Properties predicted by machine learning for materials that may not exist (not calculations)

With ML-r2SCAN+rVV10, we obtain for a-Al-Zr-Ge-Ti-O (cation ratio Al:Zr:Ge:Ti = 73:15:6:6) (remark: a learned potential made the glass) a formation energy E_f of -3.20 eV atom⁻¹.
Calculations on a-(In0.54Bi0.46)2O3 with ML-r2SCAN+rVV10 (remark: a learned potential made the glass) yield a formation energy E_f of -1.58 eV atom⁻¹.
With ML-r2SCAN+rVV10, we obtain for a-Si0.539N0.461:H (24 at.% H, ρ = 2.081 g/cm³) (remark: a learned potential made the glass) a formation energy E_f of -0.59 eV atom⁻¹.
Calculations on amorphous tungsten-boron-phosphorus (55 at.% W, 11 at.% B and 34 at.% P) with ML-DFT-r2SCAN (remark: a learned potential made the glass) yield a formation energy E_f of 0.02 eV atom⁻¹.
Calculations on a-SiC4.056N0.5 (ρ = 3.011 g/cm³) with ML-r2SCAN+rVV10 (remark: a learned potential made the glass) yield a formation energy E_f of 0.38 eV atom⁻¹.
With ML-r2SCAN+rVV10, we obtain for amorphous Si72Ca17B11 oxynitride with 66% N (remark: a learned potential made the glass) a formation energy E_f of -1.73 eV atom⁻¹.
Calculations on a-La21.6Al14.5Hf7.9O28N28 with ML-r2SCAN+rVV10 (remark: a learned potential made the glass) yield a formation energy E_f of -2.50 eV atom⁻¹.
Calculations on amorphous Ge36As35Te23Se6 with ML-r2SCAN+rVV10 (remark: a learned potential made the glass) yield a formation energy E_f of 0.07 eV atom⁻¹.